Machine-learning estimates for possibly hypothetical materials (not calculations).

ML-r2SCAN+rVV10 gives LiF (100)/perovskite CaSnO3 (001) (remark: this method failed a lab check) a work per unit area to separate the interface into two free surfaces of 0.75 J/m2.
ML-r2SCAN with HSE06 band edges gives RhTe on top of Si (110) (remark: this method failed a lab check) an E_c − E_F at the interface of 0.56 eV.
ML-r2SCANh gives MgWO4 (space group C2/m) a high-frequency dielectric constant of 2.98.
ML-DFT-r2SCAN predicts that cubic CdIn5O8 (space group F-43m, no. 216) has a bulk resistivity at room temperature of 55 μΩ·cm.
ML-DFT-r2SCAN gives orthorhombic GeN4TiZn2 (space group Pnnm, no. 58) an optical dielectric constant calculated with r2SCAN of 6.44.
ML-r2SCANh gives triclinic CMo15S48Sb8 (space group P1, no. 1) a formation energy of -0.67 eV atom⁻¹.
ML-DFT-r2SCAN predicts that rhombohedral B2GaO6Sc(01-12) (space group R-3, no. 148) has a surface energy of 1.07 J/m2.
ML-DFT-r2SCAN predicts that trigonal C3Nb2Ti (space group P-3m1, no. 164) has a bulk modulus B_0 of 297 GPa.
ML-DFT-r2SCAN predicts that the V_Al× defect in hexagonal AlAs2Ti3 (space group P6_3/mmc, no. 194) (Al-rich) has a formation energy E_f of 2.08 eV.
ML-DFT-r2SCAN predicts that crystalline Ru3HfN4 on amorphous ZrO2 with 4.5 O/nm² between them (remark: a learned potential made the glass) has an unrelaxed work of separation of 3.96 J/m2.
ML-DFT-r2SCAN predicts that the (211) surface of Sc2PtIr (space group Fm-3m) has a work function of 3.55 eV.
ML-DFT-r2SCAN gives ScSe on top of 4H-SiC (0001) an interface energy E_int of 1.35 J/m2.